Estimates for ideal, clean interfaces

compound; method; work of separation W_sep [J/m^2]
hexagonal zinc(10-10)/orthorhombic Ta5B6(010) interface; ML-estimated r2SCAN+rVV10; 3.19
hexagonal manganese telluride (0001)/rhombohedral RbHoS2(0001) interface; ML-estimated r2SCAN+rVV10; 0.32